These calculated values have been blurred a little, so none is exact

Calculations on Zn_Ga with a neighbouring V_Ga with charge -4 in GaSb (zinc-blende) with approximate r2SCAN (remark: The guest and the vacancy have formal charges of one sign, so they may repel, and be kept together only by the definition) yield a kinetic barrier to long-range diffusion (in all three dimensions) of 2 eV. Calculations on the -4 state of Si(Ti) diffusing via V(Ti) in anatase TiO2 with approximate HSE06 yield a migration barrier (along [1 0 0]) of 2.46 eV. With approximate r2SCAN, we obtain for He_int with charge 0 in HfZrO4 [Pc] (ordered ferroelectric) an energy barrier for diffusion (excluding formation) (within the (0 1 0) plane) of 1.51 eV. Calculations on Al on Zr moving with a neighbouring V_Zr carrying total charge -5 in ZrO2 (tetragonal) with approximate r2SCAN (remark: The guest and the vacancy have formal charges of one sign, so they may repel, and be kept together only by the definition; With this defect the whole of the smaller supercell can distort from the tetragonal structure, and fall in r2SCAN by 0.8 eV; The lowest form's or the saddle's largest moves, in the smaller cell and then in HSE06, add up to over 0.8 Å, so HSE06's value is less sure) yield a long-range migration barrier (along [0 0 1]) of 2.28 eV. With approximate HSE06, we obtain for the +2 state of interstitial S in LaAlO3 [R-3c] (rhombohedral) a migration barrier (along [1 2 -1]) of 1.96 eV. With approximate r2SCAN, we obtain for diffusing Mo interstitials, q = +6 in LiTaO3 [R3c] (rhombohedral) (remark: In r2SCAN the search met a form with two or more host atoms on other elements' sites, 2.7 eV under the path's top; The lowest form's or the saddle's largest moves, in the smaller cell and then in HSE06, add up to over 0.8 Å, so HSE06's value is less sure) a rate-limiting migration barrier (within the (0 0 1) plane) of 4.56 eV. Calculations on Ga_int carrying total charge +1 in wurtzite BeO with approximate HSE06 yield a migration barrier (within the (0 0 1) plane) of 1.39 eV. With approximate r2SCAN, we obtain for Si on W moving with a neighbouring V_W in W [Im-3m] (bcc) an energy barrier for diffusion (excluding formation) (in all three dimensions) of 2.37 eV.